Properties predicted by machine learning for real and hypothetical materials (not simulated directly).

Sr₆Zr₃Ag₆Po₅S₁₀ [P1̄] by ML-HSE06 with spin-orbit coupling where it matters, averaged at 300 K, over all directions -> avg. m_h* at the HSE06 level 0.40 m_e
OsAs2 [Pnnm] by ML-r2SCAN+rVV10 -> hole effective mass m_h* 0.87 m_e
C₅H₅N₅O₂ [P1̄] by ML-r2SCAN+rVV10 -> hole effective mass m_h* 6.5 m_e
ScNbCdNiO₆ [P3̄1m] by ML-r²SCAN -> hole effective mass m_h* 3.3 m_e